These calculated values have been blurred a little, so none is exact.

System: Cu3AsS4(110) grown on AgCu2PS4(110); functional: approximate r2SCAN+rVV10 with HSE06 band edges; conduction band offset of Cu3AsS4 with respect to AgCu2PS4: -1.18 eV.
In the case of a pair made of an Y atom occupying an Al lattice site and an O atom occupying a N lattice site (Y_Al–O_N) in w-aluminum nitride, the (-/+) defect level above the top of the valence band from approximate DFT-r2SCAN is 5.0 eV.
Entry for Al_Ge or Al_Si at the Ge/Si0.25Ge0.75(001) heterointerface (at a coverage of 1.59 × 10¹⁴ atoms cm⁻²) (remark: the alloy is an ordered stand-in): approximate DFT-r2SCAN interface segregation energy with respect to a bulk-like site in Si0.25Ge0.75 = -0.11 eV.
[approximate DFT-r2SCAN] The ΔE_seg (deepest site) for the Y impurity in Co at T = 450 K is about -3.0 eV.
Within the approximate DFT-HSE06 approximation, the pair binding energy for neutral defects (positive means attraction) for a pair made of a Sc atom occupying a Mg lattice site and a Li atom occupying a Mg lattice site (Sc_Mg–Li_Mg) in rock-salt magnesium oxide takes the value about 6.36 eV.
The pair binding energy for neutral defects (positive means attraction) obtained with approximate DFT-HSE06 for a pair made of a S atom occupying a P lattice site and a P-on-In antisite (S_P–P_In) in ZB indium phosphide is 0.9 eV.
The ΔE_seg per defect obtained with approximate r2SCAN (Ansatz, on a learned potential's structure, coarse mesh) for a Σ5(310) CSL boundary in Mo decorated with C at interstice no. 1 is about -2.60 eV.
Entry for substitutional P on Ge site 4 in atomic layer 3, with 4 Si as nearest neighbours, at an amorphous Ti0.50(Si,Ge)0.50 contact to Si0.5Ge0.5 (sample 2): approximate r2SCAN (VASP, relaxed) dopant segregation energy referenced to the bulk = -0.2 eV.
Going by approximate DFT-HSE06, the E(solute in Ge) − E(solute in Si0.25Ge0.75) for Li as an interstitial at the interface of Ge on Si0.25Ge0.75(001) (1.59×10¹⁴ per cm²) (remark: the alloy is an ordered stand-in) should be about 0.06 eV.
Modelling the interface of β-AlGaO3 with β-(Al0.375Ga0.625)2O3 on a (010) β-Al1.25Ga0.75O3 substrate (remark: this method failed a lab check: barrier for holes) with approximate dielectric-dependent hybrid + spin-orbit coupling, one finds that the valence band offset of β-AlGaO3 with respect to β-Al0.75Ga1.25O3 is 0.00 eV.
